# Surrogate-model predictions for possibly hypothetical materials

[ML-r2SCAN+rVV10] NbSi2(0001) [P6_222]/In4Sn3O12(001) [P-1] stack (remark: this method failed a lab check): work of separation = 2.3 J/m²
[ML-r²SCAN] KMnIr2O8 [P-1, #2]: bulk modulus = 69 GPa